# Predictions of a model fitted to DFT for materials that may not exist

[ML-r²SCAN+rVV10] CuHg2BTe4 in I-42m (remark: without LO-TO splitting): highest Γ-point phonon frequency = 476 1/cm
[ML-r²SCAN+rVV10] CsGaRhNbO6 in Cc: shear modulus μ = 36.8 GPa
[ML-r²SCAN+rVV10] BaZnPb in P6_3/mmc, (11-24) slab: surface formation energy = 0.73 J/m2
[ML-HSE06 + SOC] Ga0.9375Al0.0625P/AlSb0.4375As0.5625 heterojunction, strained to GaAs (001) (remark: this method failed a lab check): conduction band offset of AlAs0.5625Sb0.4375 with respect to Al0.0625Ga0.9375P = 0.00 eV
[ML-r²SCAN+rVV10 with HSE06 band edges] interface between Co(0001) and SrSnO3(001) (orthorhombic perovskite type): n-type Schottky barrier = 0.19 eV
[ML-HSE06] amorphous As36Sb8Se50S6 (remark: a learned potential made the glass): estimated E_g excluding tail states = 2.11 eV
[an ML model of a dielectric-dependent hybrid + SOC] β-In0.5Al1.5O3/β-Al1.25In0.5Ga0.25O3 heterojunction, strained to β-Ga2O3 (−201) (remark: this method failed a lab check): conduction band offset of β-Al1.25In0.5Ga0.25O3 with respect to β-Al1.5In0.5O3 = -0.37 eV
[an ML model of a learned potential] a-GaTeSe (atomic ratio Ga:Te:Se = 5:23:72): mass per unit volume = 4.66 g/cm^3
[ML-HSE06 + SOC] In0.125Al0.6875Ga0.1875As/In0.5Al0.5As0.625P0.375 heterojunction, strained to In0.25Ga0.75As (001) (remark: this method failed a lab check): valence band offset of In0.125Al0.6875Ga0.1875As with respect to In0.5Al0.5As0.625P0.375 = 0.05 eV
[ML-r2SCAN] ZrTiSi2O2 in P4/nmm: shear modulus μ = 105 GPa
[ML-r²SCAN+rVV10] h-BN monolayer/TiN(110): unrelaxed separation energy per unit area = 0.73 J/m2
[ML-r2SCAN] LiScZrS4 in Imma, (010) surface: surface formation energy = 0.53 J/m2
[an ML model of a learned potential] a-SiAsSeS (atomic ratio Si:As:Se:S = 3:19:57:21): mass per unit volume = 3.65 g/cm^3
[ML-r2SCAN] Ta2ZrCr2Si3 in Ibam: Drude plasma frequency = 1.84 eV
[ML-RPBE] Mg4NiSn in P3m1, (0001) slab: RPBE ΔE_ads(*H) = -0.21 eV
[ML-r²SCAN+rVV10] Tl3AsHF6 in I4/mmm: estimated band gap = 2.53 eV
[ML-r²SCAN+rVV10] K2Pd2UTe4 in C2/m: Drude plasma frequency = 1.64 eV
[ML-r²SCAN+rVV10] tetragonal YSi2(103)/TiN(100) interface (remark: this method failed a lab check): interface separation energy = 1.13 J/m2
[ML-HSE06] NaMg6InO8 in Fm-3m: estimated band gap = 5.25 eV
[ML-r²SCAN+rVV10 with HSE06 band edges] YCuO2(10-10)/LuN(100) heterointerface, lattice match 2: valence band offset of YCuO2 with respect to LuN = -1.55 eV
[ML-r²SCAN+rVV10] bilayer TaPd2Te3 (remark: this method failed a lab check): separation work = 0.367 J/m2
[ML-r²SCAN+rVV10] BaYLiSe2S in Cmcm, temp. 300 K: monoisotopic lattice thermal conductivity = 3.4 W/m·K
[ML-r2SCAN] Cs20Li2Cu8TiNb8MoGe40 in C2, neutral Cu vacancy (V_Cu), copper chemical potential at its upper limit: formation energy = 1.01 eV
[ML-r2SCAN] Ti3Pt5 on Ga2AsSb(001): interface energy per unit area = 0.82 J/m2
[ML-HSE06] C10H12Br10O8 in P-1, (010) slab, from the bulk band edges: E_vac − E_VBM = 6.71 eV
[ML-B3LYP] RhGaO3 in P6_3/mmc: estimated band gap = 3.13 eV
[ML-r2SCAN] Ca7Al2ZnAu in C2/m: ΔE_f = -0.28 eV/atom
[ML-r²SCAN with HSE06 band edges] BaBe3Mo2S9 in Pmc2_1, antisite Be on the S sublattice (Be_S) (remark: further charges may be stable): (0/−) charge transition level above the VBM = 1.53 eV
[ML-r2SCAN] a-Hf–Y–O–N (24.6 at.% Hf, 12.7 at.% Y, 52.1 at.% O and 10.7 at.% N) (remark: a learned potential made the glass): ε_s = 20.7
[ML-r²SCAN+rVV10] Ba3Sr6TeP2C12 in P2: estimated band gap = 0.94 eV
[ML-r²SCAN+rVV10] LiCaGa2 in Cmcm: Drude plasma frequency = 4.14 eV
[ML-r2SCAN] SrMg4O5 in P21/m, at 300 K: monoisotopic lattice thermal conductivity = 4.8 W/m·K